crystal	symmetry	case	theory	remark	result
SrBiCoTiO6	P4mm, No. 99	-	ML-r2SCAN	-	hole effective mass 1.42 m0
amorphous W48Pt21Si24Ni7	-	-	ML-r2SCAN	a learned potential made the glass	energy of formation ΔE_f 0.01 eV atom⁻¹
YCaFe4	P-3m1, No. 164	-	ML-r2SCAN	-	bulk elastic modulus 75 GPa
Mn31IrTe16S32	Cm	-	ML-r2SCAN+rVV10	-	bulk elastic modulus 37.0 GPa
CaSc2S4	Pnma, No. 62	-	ML-r2SCAN+rVV10	-	electron effective mass 0.68 m0
BaYGaS4	P21/m, No. 11	-	ML-r2SCAN	-	electron effective mass 0.63 m0
Ba2SiO4 (barium orthosilicate)	P21/m, No. 11	(010)-oriented surface, from the bulk band edges	ML-HSE06	-	valence band maximum below the vacuum level 6.27 eV
Ba3Sr3Gd4Lu4O18	R3, No. 146	-	ML-r2SCAN	without LO-TO splitting	top zone-centre optical mode 646 cm-1